Estimated by a model fitted to DFT

Au(111) bonded to W$_{2}$B(101) by ML-estimated r²SCAN+rVV10 (remark: this method has passed no lab check, and failed one on pairs that react) → reversible work per unit area to separate the interface into two free surfaces 3.27 J/m2
I41/amd Sn(110) on R-3c Al2O3(0001) by ML-estimated r²SCAN+rVV10 (remark: this method failed a lab check: work of separation) → work per unit area to separate the interface into two free surfaces 0.74 J/m2
MgB$_{2}$(10$\bar{1}$1) [P6/mmm] on top of Ta$_{2}$N(0001) [P$\bar{3}$1m] by ML-estimated r²SCAN+rVV10 → work per unit area to separate the interface into two free surfaces 4.35 J/m2
NiWO$_{4}$(120) [P2/c] on top of Rh$_{2}$O$_{3}$(100) [Pbcn] by ML-estimated r²SCAN+rVV10 → work per unit area to separate the interface into two free surfaces 1.94 J/m2
SmRh(110)/cesium hexachloroplatinate (110) junction by ML-estimated r²SCAN+rVV10 (remark: this method failed a lab check: work of separation) → work per unit area to separate the interface into two free surfaces 1.54 J/m2
Mo$_{2}$N(001) [I4$_{1}$/amd] on top of Nb$_{4}$N$_{5}$(001) [I4/m] by ML-estimated r²SCAN+rVV10 → work per unit area to separate the interface into two free surfaces 4.21 J/m2
Be(0001) [P6$_{3}$/mmc] on top of PbBr$_{2}$(001) [Pnma] by ML-estimated r²SCAN+rVV10 (remark: this method failed a lab check: work of separation) → work per unit area to separate the interface into two free surfaces 0.33 J/m2
Ni$_{2}$In$_{3}$(01$\bar{1}$1) [P$\bar{3}$m1] on top of InSb(100) [F$\bar{4}$3m] by ML-estimated r²SCAN+rVV10 (remark: this method failed a lab check: work of separation) → work per unit area to separate the interface into two free surfaces 1.51 J/m2
KO(010) [Cmce] on top of HgCdO$_{2}$(100) [C2/m] by ML-estimated r²SCAN+rVV10 → work per unit area to separate the interface into two free surfaces 0.75 J/m2
Fm-3m CoSi2(111) on Fm-3m Co(111) by ML-estimated r²SCAN+rVV10 → work per unit area to separate the interface into two free surfaces 4 J/m2
SrHg(100) [Pm$\bar{3}$m] on top of Te$_{2}$SO$_{7}$(010) [Pmn2$_{1}$] by ML-estimated r²SCAN+rVV10 (remark: this method failed a lab check: work of separation) → work per unit area to separate the interface into two free surfaces 1.3 J/m2
MoO$_{2}$(10$\bar{1}$) [P2$_{1}$/c] on top of B$_{13}$C$_{2}$(0001) [R$\bar{3}$m] by ML-estimated r²SCAN+rVV10 → work per unit area to separate the interface into two free surfaces 3.31 J/m2
I4/mcm Nb5Si3(110) on P63/mmc Ti(10-10) by ML-estimated r²SCAN+rVV10 → work per unit area to separate the interface into two free surfaces 5.06 J/m2
VRh$_{3}$(110) [Pm$\bar{3}$m] on top of Zr$_{3}$AlN(010) [Cmcm] by ML-estimated r²SCAN+rVV10 → work per unit area to separate the interface into two free surfaces 5.31 J/m2
C(0001) [P6$_{3}$/mmc] on top of FeNi(001) [P4/mmm] by ML-estimated r²SCAN+rVV10 → work per unit area to separate the interface into two free surfaces 0.92 J/m2
YPt$_{3}$(100) [Pm$\bar{3}$m] on top of Cu$_{3}$Al(021) [Pmmn] by ML-estimated r²SCAN+rVV10 → work per unit area to separate the interface into two free surfaces 3.76 J/m2
P-3m1 Sb2Te(0001) on P21/c Pd7Se2(001) by ML-estimated r²SCAN+rVV10 → work per unit area to separate the interface into two free surfaces 1.55 J/m2
I4/mmm In(101) on Pnma SrSnO3(010) by ML-estimated r²SCAN+rVV10 (remark: this method failed a lab check: work of separation) → work per unit area to separate the interface into two free surfaces 1.24 J/m2
I4/mcm SrS2(112) on Cmc21 BaZnF4(010) by ML-estimated r²SCAN+rVV10 → work per unit area to separate the interface into two free surfaces 0.88 J/m2
Fe$_{2}$B(001) [I4/mcm] on top of Ho(10$\bar{1}$0) [P6$_{3}$/mmc] by ML-estimated r²SCAN+rVV10 → work per unit area to separate the interface into two free surfaces 3.96 J/m2
Y(0001) bonded to BaSO$_{4}$(100) by ML-estimated r²SCAN+rVV10 (remark: this method failed a lab check: a work of adhesion's change between two substrates) → reversible work per unit area to separate the interface into two free surfaces 1.17 J/m2
PrMg(100) [Pm$\bar{3}$m] on top of Fe(110) [Im$\bar{3}$m] by ML-estimated r²SCAN+rVV10 → work per unit area to separate the interface into two free surfaces 3.16 J/m2
P213 RhSi(100) on R-3m NaTlO2(10-14) by ML-estimated r²SCAN+rVV10 (remark: this method failed a lab check: work of separation) → work per unit area to separate the interface into two free surfaces 1.92 J/m2
ZrNi$_{3}$(10$\bar{1}$0) [P6$_{3}$/mmc] on top of Si(100) [Fd$\bar{3}$m] by ML-estimated r²SCAN+rVV10 (remark: this method failed a lab check: work of separation) → work per unit area to separate the interface into two free surfaces 3.44 J/m2